CaTa<sub>3</sub>As<sub>4</sub>Ru<sub>8</sub> [P-6m2] / ML-r2SCAN / imaginary part of the interband dielectric function at 3 eV 22.4